Compound & Symmetry & Functional & Predicted energy band gap [eV] \\
\hline
Ba3CaZn4 & P4/mmm & ML-DFT-r2SCAN & 0.0 \\
B1 Ba1 Be12 & Fm$\bar{3}$c, cubic & ML-DFT-r2SCAN & 0.0 \\